A fitted model's guesses for materials that may not exist

ML-DFT-r2SCAN run on LaSc2N3 (P-3m1) finished: interband ε2 (1 eV) = 4.86
ML-DFT-r2SCAN run on ScZr2Mn (Immm, orthorhombic) finished: interband ε2 (1 eV) = 38.3
ML-DFT-r2SCAN run on La2Y3Mg12Sc (P2/c, monoclinic) finished: interband ε2 (1 eV) = 41.4
ML-DFT-r2SCAN run on Y3Au2Zn (P4/mmm, tetragonal) finished: interband ε2 (1 eV) = 28.9
ML-DFT-r2SCAN run on Ti2TaPC2 (P6_3/mmc, hexagonal) finished: interband ε2 (1 eV) = 40.5
ML-DFT-r2SCAN run on BiN (Cc, monoclinic) finished: interband ε2 (1 eV) = 7.8
ML-DFT-r2SCAN run on PuGa (Cmcm, orthorhombic) finished: interband ε2 (1 eV) = 31.7
ML-r2SCAN+rVV10 run on Sr3Ru2As4 (C2/m, monoclinic) finished: interband ε2 (1 eV) = 20.7
ML-DFT-r2SCAN run on ScCoSi3 (Cmmm, orthorhombic) finished: interband ε2 (1 eV) = 19.3
ML-DFT-r2SCAN run on Pd3Au2Y4 (P63/mmc) finished: interband ε2 (1 eV) = 37.2
ML-DFT-r2SCAN run on CoZn5 (Amm2, orthorhombic) finished: interband ε2 (1 eV) = 35.8
ML-DFT-r2SCAN run on Ti6Nb2C7 (P4_332, cubic) finished: interband ε2 (1 eV) = 28.7
ML-DFT-r2SCAN run on Ta12HfSb3 (Pmmm, orthorhombic) finished: interband ε2 (1 eV) = 39.7
ML-DFT-r2SCAN run on Ti5RuIr4 (P4/mmm) finished: interband ε2 (1 eV) = 20.7
ML-DFT-r2SCAN run on NbIrOs2 (P4/mmm, tetragonal) finished: interband ε2 (1 eV) = 31.3
ML-DFT-r2SCAN run on CaMg7Al5 (Imm2) finished: interband ε2 (1 eV) = 67
ML-DFT-r2SCAN run on BaMgZnNi2Pd7Au (P1, triclinic) finished: interband ε2 (1 eV) = 38.2
ML-DFT-r2SCAN run on BaLaMg2 (Fm-3m, cubic) finished: interband ε2 (1 eV) = 25.9
ML-DFT-r2SCAN run on Al7ZnGa2 (P4/nmm, tetragonal) finished: interband ε2 (1 eV) = 56.0
ML-DFT-r2SCAN run on Rb3MnHg4Bi2P4 (C2/m, monoclinic) finished: interband ε2 (1 eV) = 8.1
ML-DFT-r2SCAN run on Ti2Pd4Ge3 (C2/m, monoclinic) finished: interband ε2 (1 eV) = 35.3
ML-DFT-r2SCAN run on MgNi3Si2 (Imma, orthorhombic) finished: interband ε2 (1 eV) = 30.9
ML-DFT-r2SCAN run on NbWCo2 (C2/m) finished: interband ε2 (1 eV) = 47.8
ML-DFT-r2SCAN run on TiNbMnRh (P4mm, tetragonal) finished: interband ε2 (1 eV) = 49.0